Surrogate-model predictions

When tetragonal InBi(001) covered by hexagonal Co(0001) is calculated with ML-r2SCAN+rVV10, the work of interfacial separation is 1.28 J m⁻².

We ran ML-r2SCAN+rVV10 on cubic InSb(110) covered by hexagonal Ta₂AlC(0001) (remark: this method failed a lab check: work of separation) and found that its work of interfacial separation is 2.45 J m⁻².

We ran ML-r2SCAN+rVV10 on cubic Co₂MnSi(110) covered by body-centered cubic Nb(111) and found that its work of interfacial separation is 3.93 J m⁻².

We ran ML-r2SCAN+rVV10 on cubic SrS(100) covered by orthorhombic ScSi(111) (remark: this method failed a lab check: work of separation) and found that its work of interfacial separation is 0.8 J m⁻².

We ran ML-r2SCAN+rVV10 on P63/mmc Pt2B(10-10) on I4/mmm In(101) and found that its work of interfacial separation is 2.25 J m⁻².

We ran ML-r2SCAN+rVV10 on Cu3Au-type NbIr₃(111) covered by orthorhombic Hf₃AlN(001) and found that its work of interfacial separation is 4.54 J m⁻².

We ran ML-r2SCAN+rVV10 on rhombohedral SbI₃(0001) covered by tetragonal Bi₂O₂Se(101) and found that its work of interfacial separation is 0.31 J m⁻².

When cubic ZnS(110) covered by cubic V₃Si(110) is calculated with ML-r2SCAN+rVV10 (remark: this method failed a lab check: work of separation), the work of interfacial separation is 2.52 J m⁻².

We ran ML-r2SCAN+rVV10 on V(110) on TaSi2(10−11) (C40 structure) (remark: this method has passed no lab check, and failed one on pairs that react) and found that its work of separation (WoS) is 4.4 J m⁻².

When cubic LuPd(100) covered by cubic ScPt(111) is calculated with ML-r2SCAN+rVV10, the work of interfacial separation is 3.37 J m⁻².

When orthorhombic ZnSb(010) covered by wurtzite-kesterite Ag₂ZnSiS₄(010) is calculated with ML-r2SCAN+rVV10, the work of interfacial separation is 0.47 J m⁻².

We ran ML-r2SCAN+rVV10 on tetragonal AgTaF₆(110) covered by tetragonal NbTe₄(110) (remark: this method failed a lab check: work of separation) and found that its work of interfacial separation is 0.27 J m⁻².

We ran ML-r2SCAN+rVV10 on face-centered cubic Au(111) covered by cubic RhSi(111) and found that its work of interfacial separation is 2.59 J m⁻².

We ran ML-r2SCAN+rVV10 on I-4 Ti3Ge(110) on P42/mnm MoO2(001) and found that its work of interfacial separation is 3.58 J m⁻².

When hexagonal MoC(112̄0) covered by bct In(001) is calculated with ML-r2SCAN+rVV10, the work of interfacial separation is 2.27 J m⁻².

We ran ML-r2SCAN+rVV10 on CrB-type TaB(010) covered by face-centered cubic Pt(110) and found that its work of interfacial separation is 6 J m⁻².

We ran ML-r2SCAN+rVV10 on P63/mmc Co(0001) on F-43m YPtSb(110) (remark: this method failed a lab check: work of separation) and found that its work of interfacial separation is 2.61 J m⁻².

When P-62m CaAgAs(10-10) on I41/amd CaCrO4(100) is calculated with ML-r2SCAN+rVV10, the work of interfacial separation is 0.92 J m⁻².

When I-42d MgSiAs2(110) on Pnma LaAsTe(001) is calculated with ML-r2SCAN+rVV10, the work of interfacial separation is 0.72 J m⁻².

When Im-3m W(110) on Fm-3m Ba2MgWO6(111) is calculated with ML-r2SCAN+rVV10 (remark: this method failed a lab check: work of separation), the work of interfacial separation is 1.36 J m⁻².

When monoclinic CoGe(100) covered by trigonal TiTe₂(0001) is calculated with ML-r2SCAN+rVV10, the work of interfacial separation is 0.82 J m⁻².

We ran ML-r2SCAN+rVV10 on cubic NiAl(110) covered by rock-salt NbN(100) and found that its work of interfacial separation is 2.02 J m⁻².

We ran ML-r2SCAN+rVV10 on orthorhombic GdScO₃(100) covered by α-SrTa₂O₆(001) and found that its work of interfacial separation is 1.85 J m⁻².

When tetragonal SrS₂(112) covered by face-centered cubic Pt(100) is calculated with ML-r2SCAN+rVV10 (remark: this method failed a lab check: work of separation), the work of interfacial separation is 2.13 J m⁻².

When orthorhombic Cd₂GeAs₄(001) covered by cubic HoTl(110) is calculated with ML-r2SCAN+rVV10 (remark: this method failed a lab check: work of separation), the work of interfacial separation is 1.47 J m⁻².

We ran ML-r2SCAN+rVV10 on orthorhombic perovskite YScO₃(001) covered by cubic Rb₂Se(110) and found that its work of interfacial separation is 0.88 J m⁻².

When pyrite-type PtAs₂(100) covered by cubic LiBr(100) is calculated with ML-r2SCAN+rVV10, the work of interfacial separation is 0.26 J m⁻².

We ran ML-r2SCAN+rVV10 on B1 NdTe(100) covered by tetragonal Nb₄N₅(001) and found that its work of interfacial separation is 1.46 J m⁻².

We ran ML-r2SCAN+rVV10 on hexagonal Ta₃AlC₂(0001) covered by B2 PrHg(100) and found that its work of interfacial separation is 3.04 J m⁻².

We ran ML-r2SCAN+rVV10 on Pm-3m ZrRu(110) on P63/mmc Mg(0001) and found that its work of interfacial separation is 2.36 J m⁻².

We ran ML-r2SCAN+rVV10 on hexagonal CaIn₂P₂(0001) covered by cubic LaSn₃(111) (remark: this method failed a lab check: work of separation) and found that its work of interfacial separation is 1.81 J m⁻².

When hexagonal Ta₅N₆(0001) covered by cubic Fe(111) is calculated with ML-r2SCAN+rVV10, the work of interfacial separation is 2.68 J m⁻².